# Learned estimates of DFT results for possibly hypothetical materials

At the ML-r2SCAN+rVV10 level, Ba3BiP2N3 (space group #6) shows a density of 5.35 g/cc.
According to ML-DFT-r2SCAN, Mg2Sc3Ti2Au3 (space group #6) has an average imaginary part of the interband relative permittivity (800–2500 nm) of 39.4.
At the ML-DFT-r2SCAN level, La8P4Se3 (space group I41/amd) shows a transverse elastic wave velocity vt of 2.61 km s⁻¹.
At the ML-r2SCAN+rVV10 level, Ge2TeSe6 (space group C2/m) (at 300 K) shows a phonon frequency at which cumulative κ_lat reaches 50% of the total of 36.8 cm-1.
According to ML-DFT-r2SCAN, Mg6CuAg2In2Al (space group #187) has a real part of the dielectric function at 633 nm of -24.3.
At the ML-DFT-r2SCAN level, Pt12Al3Sb (space group P4/mmm) shows a minimum plasma energy ħω_p of 1.92 eV.
At the ML-DFT-r2SCAN level, Sr3Fe3As2PIr6 (space group P4/mmm) shows a minimum principal-axis bare plasma energy ħω_p,min of 1.39 eV.
At the ML-DFT-r2SCAN level, Ti5VCuS10O (space group #216) shows an absorption cross section per particle volume (C_abs/V) for a small sphere immersed in water, 700 to 1350 nm of 5.14 μm²/μm³.
According to ML-r2SCAN+rVV10, NaI(110) (Fm-3m) on HoAuSn(110) (F-43m), coincidence cell 2 has an interface dipole of -1.22 eV.
According to ML-DFT-r2SCAN, Mg2Zr3Sc8Nb3Fe8 (space group #225) has a Q_LSP (−ε′/ε″) at 633 nm of 0.06.
According to ML-r2SCAN shifted to the HSE06 gap, Rb3ErSi2O7 (space group Cmcm) has a photon energy at which the direct absorption coefficient reaches 1 μm⁻¹ of 6.53 eV.
According to ML-DFT-r2SCAN, CaGaS2 (space group #38) has a predicted smallest direct gap of 1.66 eV.
According to ML-DFT-r2SCAN, MgPtPd (space group #59) has a density of states at the Fermi level of 0.389 per eV per atom.
At the ML-DFT-r2SCAN level, LaYSc2As4O16 (space group P3121) shows an energy offset between the first and second valence bands of 0.006 eV.
At the ML-DFT-r2SCAN level, NaGa4AgPd2Rh (space group #160) shows an absorption cross section per particle volume (C_abs/V) for a small sphere immersed in water, 700 to 1350 nm of 4.75 μm²/μm³.
At the ML-DFT-r2SCAN level, melt-quenched amorphous Fe–Al–B (55 at.% Fe, 22 at.% Al and 23 at.% B) (remark: a learned potential made the glass) shows a mean coordination number of 11.9.